- LaRu2 (Cmce), (001) facet: ML-r²SCAN+rVV10 direction-averaged surface stress (tensile positive) 2.1 N/m
- Nb2TaC2 (P2/m), (100) surface: ML-r2SCAN meta-GGA direction-averaged surface stress (tensile positive) 1.6 N/m
- TlSc3O6 (Ia-3), (332) facet: ML-r2SCAN meta-GGA direction-averaged surface stress (tensile positive) 1.3 N/m
- Bi2MnTiO6 (P21), (100) surface: ML-r²SCAN+U direction-averaged surface stress (tensile positive) 0.7 N/m
- MnScInS3 (Pnma), (101) facet: ML-r2SCAN meta-GGA direction-averaged surface stress (tensile positive) 0.3 N/m
- Ta2W (I4/mmm), (001) facet: ML-r2SCAN meta-GGA direction-averaged surface stress (tensile positive) 2.3 N/m
- Cr3Fe2SiO6 (Pmmm), (102) facet: ML-r2SCAN meta-GGA direction-averaged surface stress (tensile positive) 0.9 N/m
- La3Mn3Cl2 (Cmm2), (001) facet: ML-r²SCAN+rVV10 direction-averaged surface stress (tensile positive) 0.3 N/m
- SeGeS (Pmmn), (013) facet: ML-r²SCAN+rVV10 direction-averaged surface stress (tensile positive) 0.3 N/m
- Tl2V2In3P3O20 (R-3), (10-11) facet: ML-r2SCAN meta-GGA direction-averaged surface stress (tensile positive) 0.0 N/m
- ScPtS (F-43m), (110) facet: ML-r2SCAN meta-GGA direction-averaged surface stress (tensile positive) 1.8 N/m
- Cr4Ga11 (Fdd2), (101) surface: ML-r2SCAN meta-GGA direction-averaged surface stress (tensile positive) 0.8 N/m
- CoSc (P4/mmm), (103) facet: ML-r2SCAN meta-GGA direction-averaged surface stress (tensile positive) 1.1 N/m
- Ru2CrGe (P4/mmm), (212) facet: ML-r2SCAN meta-GGA direction-averaged surface stress (tensile positive) 2.6 N/m
- CaP7 (P3121), (10-10) facet: ML-r2SCAN meta-GGA direction-averaged surface stress (tensile positive) 0.3 N/m
- Ca3MgCdGa3 (Fm-3m), (110) facet: ML-r2SCAN meta-GGA direction-averaged surface stress (tensile positive) 0.5 N/m